# Properties predicted by machine learning for materials that may not exist

With ML-r2SCAN, we obtain for Y2ScInN [P4/mmm] a stiffness coefficient c12 of 44 GPa. With ML-r2SCAN, we obtain for tetragonal Zr2ScZn2N5 [P-42m] a stiffness coefficient c12 of 120 GPa. With ML-r2SCAN, we obtain for rhombohedral HfZr2TiAs2 [R-3m] a stiffness coefficient c12 of 107 GPa. Calculations on Sr3GaAs3 [Pnma] with ML-r2SCAN+rVV10 yield a stiffness coefficient c12 of 27 GPa. Calculations on tetragonal LaLiSe2 [P-421m] with ML-r2SCAN+rVV10 yield a stiffness coefficient c12 of 34 GPa. Calculations on orthorhombic Yb2Ga3SiGe3Se [Cmmm] with ML-r2SCAN yield a stiffness coefficient c12 of 34 GPa. With ML-r2SCAN+rVV10, we obtain for monoclinic Sr2In2Se5 [P2/c] a stiffness coefficient c12 of 25 GPa. Calculations on tetragonal Gd5Pd2Sb [I4/mcm] with ML-r2SCAN yield a stiffness coefficient c12 of 52 GPa. Calculations on tetragonal MnBrF [I-4m2] with ML-r2SCAN+rVV10 yield a stiffness coefficient c12 of 29 GPa. With ML-r2SCAN, we obtain for rhombohedral InMo6Se2S6 [R-3] a stiffness coefficient c12 of 36 GPa. With ML-r2SCAN, we obtain for rhombohedral Ca3Y4Ge5C4 [R3m] a stiffness coefficient c12 of 43 GPa. Calculations on monoclinic Y8RuZn2 [C2/m] with ML-r2SCAN yield a stiffness coefficient c12 of 40 GPa.